Estimates for ideal, clean interfaces

1. Ta$_{2}$GaC(0001) (P6$_{3}$/mmc) grown on LaNi$_{2}$(111) (Fd-3m): estimated r2SCAN+rVV10 ideal work of separation 3.4 J/m2